Estimated by a model fitted to DFT

According to estimated r²SCAN+rVV10, Ir(001) on ZrC(001) (rock salt structure) (remark: this method has passed no lab check, and failed one on pairs that react) has an ideal work of separation (W$_{sep}$) of 3.85 J m⁻².
According to estimated r²SCAN+rVV10, ZnTe(110) [F$\bar{4}$3m]/Si(110) [Fd$\bar{3}$m] has a separation work of 1.26 J m⁻².
According to estimated r²SCAN+rVV10, Zr$_5$Te$_6$(11$\bar{2}$0) [P$\bar{3}$m1]/Na$_2$Te(110) [Fm$\bar{3}$m] (remark: this method failed a lab check: work of separation) has a separation work of 0.62 J m⁻².
At the estimated r²SCAN+rVV10 level, Tb(10$\bar{1}$0) [P6$_3$/mmc]/Cr$_3$C$_2$(100) [Pnma] shows a separation work of 3.93 J m⁻².